Surrogate-model predictions for real and hypothetical materials.

Formula	Theory	Remark	Result
H solute in Al at 400 K	ML-r2SCAN	-	segregation free energy at grain boundaries (ΔF_seg) -0.2 eV
amorphous Sn93Co7 oxide	ML-r²SCAN with HSE06's shift	a learned potential made the glass; this method failed a lab check	predicted Tauc gap 2.2 eV